| compound | symmetry | theory | K0 [GPa] |
|---|---|---|---|
| monoclinic SrCa2AgGeP3 | P21/m | ML-r2SCAN | 54 |